Machine-learning estimates for known or invented materials.

Formula; Space group; Theory; Result
In₉SbSe₂₀Sn₆; P4̄m2, tetragonal; ML-r2SCAN+rVV10; density 5.74 g/cm3
CrNb₃O₂₄P₆; R3, rhombohedral; ML-r2SCAN+U and HSE06; largest longitudinal open-circuit electric field per unit uniaxial stress 17 mV m/N